Estimated by a model fitted to DFT

Compound; Symmetry; System; Method; Remark; Transition level below conduction band (0/-1) [eV]
beta-Ga2O3; C2/m; C on O's site next to Fe on Ga's site; ML-estimated HSE; shallow levels aren't counted; 0.59